Crystal	Space group	Case	Functional	Remark	Result
ZnCd<sub>7</sub>S<sub>8</sub>	F-43m	S on the Cd site	ML-HSE06	further charges may be stable	(+/0) donor level above the valence band 0.77 eV
IrCdO<sub>3</sub>	Cmcm	neutral Ir vacancy, Ir-rich	ML-r2SCAN	-	E<sub>f</sub> 2.67 eV
In<sub>0.52</sub>Si<sub>0.25</sub>Zn<sub>0.23</sub>O<sub>1.51</sub> glass	-	-	ML-r2SCAN+rVV10	a learned potential made the glass	Young's modulus 94 GPa
ZnNi<sub>3</sub>Ge<sub>2</sub>	P6/mmm	-	ML-r2SCAN	-	estimated electronic band gap 0.00 eV
zinc ultraphosphate	C222	-	ML-r2SCAN	without LO-TO splitting	highest phonon wavenumber at q = 0 (without LO–TO splitting) 1362 1/cm
ZnRh<sub>2</sub>ReBa<sub>8</sub>	P2/m	-	ML-r2SCAN	-	estimated electronic band gap 0.00 eV
InYN<sub>2</sub>	I-42d	-	ML-r2SCAN	-	shear modulus G 31.3 GPa
Ge<sub>0.26</sub>Si<sub>0.07</sub>As<sub>0.3</sub>Te<sub>0.32</sub>Se<sub>0.05</sub> glass	-	-	an ML model of a learned potential	-	mass density 4.89 g/cc
Fm-3m Fe3Al(110) on I4/mmm Sr3Ti2O7(001)	-	-	ML-r2SCAN+rVV10 with HSE06 band edges	this method failed a lab check	barrier height Φ<sub>Bn</sub> 0.16 eV
Al<sub>2</sub>Te<sub>2</sub>S(130) surface	Imm2	-	ML-r2SCAN	-	IP 6.11 eV
fcc aluminum	-	isolated La solute atom	ML-r2SCAN	-	solution energy relative to the elemental solute 0.45 eV
V<sub>3</sub>GdO<sub>6</sub>	C2/m	-	ML-r2SCAN	-	shear modulus G 71 GPa
monolayer phosphorene on PtTe2	-	-	ML-r2SCAN+rVV10 with HSE06 band edges	this method failed a lab check	barrier height Φ<sub>Bn</sub> 0.53 eV
Na2Li3Fe5O10	P21/m	-	ML-r2SCAN+U and HSE06	-	static dielectric constant κ 20.0
Al<sub>5</sub>O<sub>8</sub>H	C222<sub>1</sub>	at 300 K	ML-r2SCAN	-	κ<sub>lat</sub> without phonon-isotope scattering 19.1 W/(m K)
Ti<sub>3</sub>HfSi<sub>4</sub>	R-3m	neutral Si vacancy, Si-rich	ML-r2SCAN	-	E<sub>f</sub> 1.76 eV
Ba2Cr2Co2B2C	Immm	-	ML-r2SCAN	-	estimated electronic band gap 0.00 eV
TiPtGe	F-43m	N on Ge's site	ML-r2SCAN with HSE06 band edges	further charges may be stable	(+/0) donor level above the valence band 0.19 eV
amorphous Sn43Te27Se30	-	-	ML-r2SCAN+rVV10	a learned potential made the glass	energy of formation from the elements -0.19 eV/atom
BaTi2SnO6	Amm2	-	ML-r2SCAN, averaged at 300 K, over all directions	-	average hole effective mass 1.14 m_0
FeHC<sub>5</sub>O<sub>4</sub>	C2/m	-	ML-r2SCAN+U and HSE06	-	ε<sub>∞</sub> 3.58
MoHf<sub>3</sub>CeLaO<sub>12</sub>	P2<sub>1</sub>	neutral O vacancy, O-rich	ML-r2SCAN+U	-	E<sub>f</sub> 4.45 eV
a-SiO<sub>2</sub>/a-HfO<sub>2</sub> (oxide layer: 75% Tc + 25% Ta)	-	-	ML-r2SCAN	a learned potential made the glass; this method failed a lab check; the HfO2 is largely crystalline	threshold voltage shift -0.197 V
beta-tungsten	-	isolated Sr solute atom	ML-r2SCAN	-	solution energy relative to the elemental solute 6.52 eV
Pu2C3N5	C2/m	(201) surface	ML-r2SCAN	-	WF 3.88 eV
RaCs<sub>2</sub>I<sub>4</sub>	R-3m	-	ML-r2SCAN+rVV10	-	conduction-band effective mass 0.43 m_0
a-SiO<sub>2</sub>/a-HfO<sub>2</sub> (oxide layer: 75% Ge + 25% Eu)	-	-	ML-r2SCAN	a learned potential made the glass; this method failed a lab check; the HfO2 is largely crystalline	threshold voltage shift -0.176 V
amorphous Al<sub>2</sub>O<sub>3</sub>/Ta<sub>3</sub>Al interface	-	-	ML-r2SCAN	a learned potential made the glass; this method failed a lab check	gate electrode EWF 3.80 eV
Sc<sub>2</sub>BeS<sub>4</sub>	Fd-3m	-	ML-r2SCAN	-	shear modulus G 46.3 GPa
Cd<sub>3</sub>Si<sub>2</sub>S<sub>3</sub>Cl<sub>8</sub>	P6<sub>3</sub>/mmc	-	ML-PBE0	without LO-TO splitting	highest phonon wavenumber at q = 0 (without LO–TO splitting) 643 1/cm
AlGaAs<sub>2</sub>(001) contacted by HfPt<sub>3</sub>	-	-	ML-r2SCAN with HSE06 band edges	this method failed a lab check	barrier height Φ<sub>Bn</sub> 0.93 eV
monolayer ZrSe2 on PdBi2	-	-	ML-r2SCAN+rVV10 with HSE06 band edges	this method failed a lab check	barrier height Φ<sub>Bn</sub> 0.22 eV